Estimated by a model fitted to DFT

HfO2(100) (P42/nmc)/MgGeN2(010) (Pna21) | surrogate r²SCAN+rVV10 | work per unit area to separate the interface into two free surfaces: 1.95 J m⁻²
Ru(10-10) (P63/mmc)/Cu(110) (Fm-3m) | surrogate r²SCAN+rVV10 | work per unit area to separate the interface into two free surfaces: 3.79 J m⁻²
As2Te3(100) (C2/m)/CaZrO3(010) (Pnma) | surrogate r²SCAN+rVV10 | work per unit area to separate the interface into two free surfaces: 0.33 J m⁻²
rhombohedral trifluoride-type AlF3(01−12)/Cu(001) interface | surrogate r²SCAN+rVV10 (remark: this method failed a lab check: a work of adhesion's change between two substrates) | reversible work per unit area to separate the interface into two free surfaces: 0.38 J m⁻²